Estimated by a model fitted to DFT

{"formula": "hexagonal La2O3", "sg": "P-3m1", "case": "O_{i}-Ga_{O} associate", "xc": "ML-HSE06", "remark": "shallow levels aren't counted", "E(-/3-) - E_VBM [eV]": 3.68}
{"formula": "zincblende Si0.5Ge0.5", "sg": "F-43m", "case": "C_{i}-As_{Ge} associate, an ordered alloy", "xc": "estimated HSE06", "binding energy E_b for As_{Ge}^+ + C_{i}^- ⇌ (As_{Ge}-C_{i})^0 (positive if bound) [eV]": 0.67}
{"formula": "HfO2", "sg": "Pca21", "case": "interstitial K next to interstitial O", "xc": "ML-predicted HSE06", "binding energy E_b for K_{i}^+ + O_{i}^0 ⇌ (K_{i}-O_{i})^+ (positive if bound) [eV]": 0.24}
{"formula": "β-N4Si3", "sg": "P6_3/m", "case": "Li_{i}-Mg_{Si} associate", "xc": "estimated HSE06", "binding energy E_b for Mg_{Si}^2- + Li_{i}^- ⇌ (Mg_{Si}-Li_{i})^3- (positive if bound) [eV]": -0.41}
{"formula": "2H-WS2", "sg": "P63/mmc", "case": "Cl on S's site next to Y on W's site", "xc": "ML-predicted HSE06", "remark": "shallow levels aren't counted", "E(0/-) - E_VBM [eV]": 0.28}
{"formula": "monoclinic O2Zr", "case": "Sr_{Zr}-P_{O} associate", "xc": "surrogate HSE06", "binding energy E_b for E_F at midgap (positive if bound) [eV]": 1.56}
{"formula": "wurtzite OZn", "sg": "P6_3mc", "case": "Na_{i}-Li_{i} associate", "xc": "ML-predicted HSE06", "binding energy E_b for Li_{i}^+ + Na_{i}^+ ⇌ (Li_{i}-Na_{i})^2+ (positive if bound) [eV]": -0.35}
{"formula": "theta-Al2O3", "case": "Mg_{Al}-Ba_{Al} associate", "xc": "ML-estimated HSE06", "binding energy E_b for Ba_{Al}^+ + Mg_{Al}^+ ⇌ (Ba_{Al}-Mg_{Al})^2+ (positive if bound) [eV]": 0.81}